Estimates, from a fitted model

Columns: ML-estimated Debye temperature [K]; ML-estimated volume per atom [Å³]
CePt3Rh0.9Si0.1 is 230 17.2
HoOs2 is 270 17.7
Ce5Rh9 is 200 18.0
La3Ir4 is 180 22
EuTeCoP is 230 22
Sc0.06Nb0.94P3 is 530 16.0
FeH5C7Cl6O is 220 16.2
GaCuB is 440 11.4